A fitted model's guesses for materials that may not exist (not first-principles results)

Compound  Space group  Theory  m_e* [m_e]
Rb2HgCl2F2  I4/mmm  ML-r2SCAN+rVV10  0.6
HgZnSi2As4  I-42m  ML-HSE06 + SOC  0.08